Estimated by a model fitted to DFT

Formula	Symmetry	Case	Theory	Migration barrier [eV]
bulk 2H-WS2	P6_3/mmc, hexagonal	lanthanum diffusing interstitially, charge state +3	surrogate r²SCAN	1.52
wurtzite ZnO	P6_3mc, hexagonal	vacancy-mediated niobium diffusion on the zinc sublattice, charge state 0	ML-HSE	1.71
SnO	P4/nmm	Co migration by the interstitial mechanism, tetragonal, charge +1	ML-predicted r²SCAN	0.72
HfO2	P21/c	Br migration by the vacancy mechanism, monoclinic, on O's site, paired with a vacancy of O, charge +1	ML-r²SCAN	2.95
SiC	F-43m	Hf migration by the interstitial mechanism, 3C, charge 0	surrogate r²SCAN	1.6
rock salt MgO	Fm-3m, cubic	yttrium diffusing interstitially, charge state +1	surrogate r²SCAN	1.53
wurtzite AlN	P6_3mc, hexagonal	silicon diffusing interstitially, charge state +2	ML-r²SCAN	1.27
ZnSe	F-43m	Pd migration by the interstitial mechanism, zinc-blende, charge 0	ML-estimated HSE	0.4
anatase TiO2	I4_1/amd, tetragonal	molybdenum diffusing interstitially, charge state +6	estimated r²SCAN	2.22
Ge	Fd-3m	W migration by the interstitial mechanism, diamond-cubic, charge +3	ML-predicted HSE	1.52
CdTe	F-43m	P migration by the interstitial mechanism, zinc-blende, charge +3	ML-estimated r²SCAN	0.91
zinc blende ZnS	F-43m, cubic	palladium diffusing interstitially, charge state +1	ML-r²SCAN	0.38
YOF	R-3m	Ta migration by the vacancy mechanism, rhombohedral, on Y's site, paired with a vacancy of Y, charge -1	ML-r²SCAN	3.54
rutile GeO2	P4_2/mnm, tetragonal	boron diffusing interstitially, charge state +3	ML-r²SCAN	1.01
zircon-type ZrSiO4	I4_1/amd, tetragonal	carbon diffusing interstitially, charge state +2	ML-predicted r²SCAN	1.56
Y2O3	Ia-3	Hf migration by the interstitial mechanism, bixbyite, charge +2	surrogate HSE	2.15
ordered zinc blende Si0.5Ge0.5	F-43m, cubic	strontium diffusing interstitially, charge state +2	ML-predicted r²SCAN	1.63
hexagonal La2O3	P-3m1, trigonal	vacancy-mediated rhenium diffusion on the lanthanum sublattice, charge state -4	ML-predicted r²SCAN	1.94
orthorhombic Si2N2O	Cmc2_1, orthorhombic	lutetium diffusing interstitially, charge state +3	surrogate HSE	1.44
bixbyite In2O3	Ia-3, cubic	vacancy-mediated rhenium diffusion on the indium sublattice, charge state -3	ML-HSE	2.63
ZrO2	P42/nmc	Re migration by the interstitial mechanism, tetragonal, charge +2	ML-estimated r²SCAN	2.2
corundum Al2O3	R-3c, rhombohedral	nitrogen diffusing interstitially, charge state -1	ML-estimated r²SCAN	1.76